Task: estimate the ML-r²SCAN result for the (10-11) facet of ordered IrSb1.5As1.5 (space group #148).
Answer: ionization potential 4.85 eV